Estimates, from a fitted model

compound | ML-estimated melting temperature [K]
Cr2As4S9, 807
BiH₃, 322
K₆Be₃Mo₂O₁₂, 1235
dysprosium(III) selenide, 1923
Al₂Cd₃Si₃P₈, 1504
CsAg, 576
H₁₀AuO₆Cl, 454
F₃RbSr, 1373
Eu15In9Fe2W, 1084
Hf₆PtSb₂, 2356
Sr₂GeSe₂S₂, 1357
Cs₅I₂Cl₃, 882
N₂NiSm, 1751
K₃C, 668
Dy5Al3, 1356
TeTa₂, 2085
GaY₂ (space group Pnma, No. 62), 1518
SnAg(PS₃)₂, 857
Fe₅Pt₃, 1680
V2N2In, 1740
MnInAlS₄, 1394
Sr₂Si₅, 1277
VNa₃O₄, 1215
Pr₃NbBr₅Cl₉, 810
Cl₈Hg₃Sb, 513
Li₈RuO₆, 1329
Ta1.98Nb0.02C0.985, 3459
Nd2TeF4, 1611
Y3Tl5, 1344
RbSc₃F₁₀, 1324
SrGa₂TiS₆, 1254
NaSeCO, 606